Machine-learning estimates (not simulated directly).

VGaO4 (#14), carriers: electrons
functional: ML-HSE06 with spin-orbit coupling where it matters, over all directions
average electron effective mass: 3.7 mₑ

PbBa3F8 (#139)
functional: ML-r²SCAN
average electron effective mass: 1.14 mₑ

OsOBrCl (#44)
functional: ML-r2SCAN+rVV10
average electron effective mass: 0.39 mₑ

SnSi2As4 (#111)
functional: ML-r2SCAN+rVV10, without spin-orbit coupling, over all directions
average electron effective mass: 0.29 mₑ

Ra2Sr3Ca3Zr8O24 (P-3m1)
functional: ML-r²SCAN
average electron effective mass: 0.73 mₑ

Bi2Eu2RbCs (#99)
functional: ML-r2SCAN+rVV10
average electron effective mass: 0.49 mₑ

Al7Cu2AgAs2O17 (P-1)
functional: ML-r²SCAN
average electron effective mass: 0.61 mₑ

MoBiRb2CsSe8 (#146)
functional: ML-r2SCAN+rVV10
average electron effective mass: 2.66 mₑ

MgCd2ZnSe4 (I-42m)
functional: ML-r2SCAN+rVV10
average electron effective mass: 0.149 mₑ

SrLa5F17 (P1)
functional: ML-r²SCAN
average electron effective mass: 37 mₑ

Sr2HfMoO6 (P21/c)
functional: ML-r²SCAN
average electron effective mass: 1.19 mₑ

PbS2C2O2 (#12)
functional: ML-r²SCAN
average electron effective mass: 1.04 mₑ

AlBMoO6 (#1)
functional: ML-r²SCAN
average electron effective mass: 5.1 mₑ

CrTaRb2S4 (#70)
functional: ML-r2SCAN+rVV10
average electron effective mass: 3.5 mₑ

Ti2Tm2O7 (#2)
functional: ML-r²SCAN
average electron effective mass: 12.1 mₑ

RhMn3Y3O9 (#206)
functional: ML-r²SCAN
average electron effective mass: 1.55 mₑ

RhNaBaCl6 (#149)
functional: ML-r²SCAN
average electron effective mass: 5.7 mₑ

TlGd9O14 (R3m)
functional: ML-r²SCAN
average electron effective mass: 1.33 mₑ

HgLiCsTe2 (#119)
functional: ML-r2SCAN+rVV10
average electron effective mass: 0.162 mₑ

LuCr3In6Co3S14 (C2/m)
functional: ML-r²SCAN
average electron effective mass: 2.67 mₑ

SbAlSe3 (#11)
functional: ML-r2SCAN+rVV10
average electron effective mass: 0.44 mₑ

UCs2GeTe4 (#4)
functional: ML-r2SCAN+rVV10
average electron effective mass: 6.8 mₑ

RhCoRbS3 (#11)
functional: ML-r²SCAN
average electron effective mass: 5.9 mₑ

Ru6H10ClO5P (P-1)
functional: ML-r2SCAN+rVV10
average electron effective mass: 2.38 mₑ